These calculated values have been blurred a little, so none is exact.

We consider substitutional S on the Si site at the GaP/Si(001) interface (1.69×10¹⁴ per cm²), for which the approximate HSE06 interfacial segregation energy (Si bulk reference) is about -0.35 eV.
The approximate HSE06 functional places the ΔE_seg (Si0.5Ge0.5 bulk → interface) for substitutional Be on Ge or Si sites at the Si0.5Ge0.5/Si(001) interface (1.69×10¹⁴ per cm²) (remark: the alloy is an ordered stand-in) at about 0.10 eV.
For monolayer PtTe2 on Ti(0001), approximate r²SCAN+rVV10 gives the unrelaxed work of adhesion as 1.90 J/m².
Next is C_i migration in bixbyite In2O3 (Ia-3, net charge +4), where approximate HSE06 puts the 3D migration barrier at about 2.0 eV.
Modelling Pd(111)/LaScO3(100) (orthorhombic perovskite structure) with approximate r²SCAN+rVV10 with HSE06 band edges, one finds that the Schottky barrier height for electrons is about 2.7 eV.
The short answer is that the approximate r²SCAN 3D migration barrier for Ar_i migration in zinc blende CdTe (F-43m, net charge 0) is about 0.9 eV.
We report the approximate HSE06 E_CBM - E(4-/3-) for a zirconium vacancy adjacent to tungsten at the hafnium position (V_Zr–W_Hf) in monoclinic ordered Hf0.5Zr0.5O2 (Pc, an ordered alloy) (remark: a level of W_Hf–v_Zr may be missing) as about 1.15 eV.
For reference, the approximate r²SCAN activation barrier for 3D migration (upper bound) for migration of the Ga_Ti–V_Ti pair in C54 TiSi2 (Fddd) is 3.9 eV.
